Rough figures, taken from calculations and perturbed at random.

The energy of the highest saddle point for an impurity jump obtained with approximate DFT-HSE06 for the Be–vacancy pair moving on the Ga sublattice in GaN (gallium nitride) (q=-4) (remark: The guest and the vacancy have formal charges of one sign, so they may repel, and be kept together only by the definition) is about 1.76 eV.
As for monolayer MoSeS stacked on monolayer In2Se3-oct (remark: this method failed a lab check: barrier for holes), the valence-band offset (In2Se3-oct minus MoSeS) with approximate r²SCAN+rVV10 with HSE06 band edges comes out at -0.5 eV.
In the case of Be migration by the interstitial mechanism in TiO2 (I41/amd, anatase, charge +2), the migration barrier in all three dimensions from approximate DFT-HSE06 is about 1.75 eV.
For interstitial Fe diffusion in ZnO (zinc oxide) (q=+3, unpaired electrons: 5) (remark: In r2SCAN a form with the displaced host atom further from the guest, or the host further rearranged, lies up to 0.3 eV below the lowest compact form), the upper limit of the migration energy for three-dimensional diffusion expected from approximate DFT-r2SCAN is about 1.39 eV.
We report the approximate r²SCAN+rVV10 with HSE06 band edges p-type Schottky barrier for a Nb4N5(001) contact to HgCdTe2(100) [zincblende (110)] (remark: this method failed a lab check: a barrier's change between two metals on one substrate) as 0.68 eV.
The approximate DFT-HSE06 number for the binding energy E_b (neutral pair from neutral constituents, positive = bound) of substitutional Mg on the Hf site next to substitutional Zr on the Hf site in ferroelectric orthorhombic hafnium oxide (remark: the host may rearrange around Mg_Hf(0)) is 0.8 eV.
